Q: What does ML-r2SCAN+rVV10 give for C8H20N10Sn in P2_1/c, no. 14?
A: The VB1–VB2 splitting is 0.000 eV.

Task: estimate the ML-DFT-r2SCAN result for CaBiO2Br in P21/m.
Answer: VB1–VB2 splitting 0.366 eV

Task: estimate the ML-DFT-r2SCAN result for SnGa2CaO6 in R-3, no. 148.
Answer: VB1–VB2 splitting 0.010 eV

Task: estimate the ML-r2SCAN+rVV10 result for O6F16I2N2Pt in C2/c.
Answer: VB1–VB2 splitting 0.000 eV

Q: What does ML-r2SCAN+rVV10 give for CdHgSeS in R3m, no. 160?
A: The VB1–VB2 splitting is 0.000 eV.

Q: What does ML-r2SCAN+rVV10 give for Hf3Sn3GePbO16 in P-1?
A: The VB1–VB2 splitting is 0.073 eV.

Q: What does ML-r2SCAN+rVV10 give for CuNaTe2 in P2_1/c, no. 14?
A: The VB1–VB2 splitting is 0.003 eV.

Task: estimate the ML-r2SCAN+rVV10 result for Sc2Se2BrCl in Pmm2.
Answer: VB1–VB2 splitting 0.229 eV

Task: estimate the ML-DFT-r2SCAN result for NaH2As3S9 in P-1, no. 2.
Answer: VB1–VB2 splitting 0.042 eV

Task: estimate the ML-DFT-r2SCAN result for La2TeO6 (lanthanum orthotellurate) in P1, no. 1.
Answer: VB1–VB2 splitting 0.045 eV

Q: What does ML-r2SCAN+rVV10 give for GaRbSe2 in C2/c, no. 15?
A: The VB1–VB2 splitting is 0.008 eV.

Task: estimate the ML-DFT-r2SCAN result for SrXe5F22As2 in Fmmm, no. 69.
Answer: VB1–VB2 splitting 0.011 eV